Wherever a method is named below, the value is a machine-learned estimate of what it would give, not a calculation or measurement. Some random noise has been added.

For Al at an interstitial site placed at the WGe2 (MoSi2 type)-on-Si(110) interface (remark: an idealized interface), the segregation energy (negative when the best interface site is more stable than a site inside the semiconductor) at the ML-predicted r2SCAN level of theory is -3.05 eV.
The table lists the ML-predicted r2SCAN+rVV10 work of separation after relaxation for W(110)/δ-MoN-type MoN(10-11) with C impurities at 2.3e14 cm⁻² between film and substrate (remark: this method has passed no lab check, and failed one on pairs that react) as 4.8 J/m2.
Our ML-predicted HSE06 estimate of the incremental interstitial binding energy for an interstitial Ru atom held at a dopant-vacancy complex of composition Se2V in Ge (remark: all defects neutral) is 2.6 eV.
According to ML-predicted r2SCAN, the relaxed work of adhesion for an interface holding 6.2e14 atoms/cm² of Ti between Sr(001) and rock salt-type TiC(001) (remark: not checked against measurements) equals 1.5 J/m2.
The ML-predicted r2SCAN number for the interface segregation energy (referenced to the dopant inside the semiconductor, negative if the best interface site attracts it) of the N interstitial at the interface that Si(001) forms with amorphous Nb2O5 (remark: an idealized interface; a learned potential made the glass) is -0.8 eV.
The ML-predicted HSE06 value of the pairwise binding energy for the first-neighbour pair formed by the In_Si substitutional defect and Na at a site normally held by Ge in SiGe (F-43m) (remark: all defects neutral) is 0.87 eV.
As for W at an interstitial site located at the Ge(111)/TaSi2 (CrSi2 type) boundary (remark: an idealized interface), the dopant segregation energy (best interface site relative to the semiconductor interior, negative if the interface is preferred) with ML-predicted r2SCAN comes out at -3.85 eV.
For a system consisting of the Bi(0001)/VC(001) (rock salt structure) boundary decorated with 1.33 ML of S (remark: not checked against measurements), the ML-predicted r2SCAN film-substrate work of separation (including relaxation, with the impurity remaining on the surface where it is more stable) is 0.1 J/m2.
Going by ML-predicted r2SCAN, the interfacial dopant segregation energy for Al substituting for Ge at the Ge(001) face beneath a layer of Li (remark: an idealized interface) should be about -0.5 eV.
With exchange and correlation described by ML-predicted HSE06, the binding energy (drop in energy from two distant neutral defects to one neutral pair) for H on the Se sublattice with a vacancy on the Mo sublattice as its nearest neighbour in monolayer MoSe2 is 1.2 eV.
Question: For an interstitial Cu atom directly beside the Al interstitial in WSe2 (P63/mmc), what is the defect-pair binding energy (all species neutral, positive for attraction) in ML-predicted HSE06? Answer: 0.27 eV.
For Fe at an interstitial site placed at the PtGe2 (CaCl2 type)-on-Ge(111) interface (remark: an idealized interface), ML-predicted r2SCAN gives the interface segregation energy (lowest-energy interface site minus semiconductor bulk site) as -2.60 eV.
Note on substitutional Te on the Si site next to Mn at a site normally held by Si in silicon: binding energy (separated minus paired, all defects neutral) with ML-predicted HSE06 is 2.48 eV.
For a system consisting of the nearest-neighbour pair of a single Zn vacancy and substitutional N on the Se site in zinc-blende ZnSe, the ML-predicted HSE06 defect binding energy (pair and separate parts all uncharged, positive means bound) is about -0.1 eV.
Question: For Rh(001) deposited over 8.7 atoms/nm² of P on spinel-type ZnGa2O4(001) (remark: not checked against measurements), what is the relaxed interfacial work of separation in ML-predicted r2SCAN? Answer: 0.5 J/m2.
